crystal & functional & remark & hole barrier from the first layer into the second [eV] \\
\hline
junction between GaAs and Al$_{0.0625}$Ga$_{0.9375}$As$_{0.8125}$P$_{0.1875}$ (substrate: In$_{0.125}$Ga$_{0.875}$As(001)) & ML-HSE06 + SOC & this method failed a lab check & 0.07 \\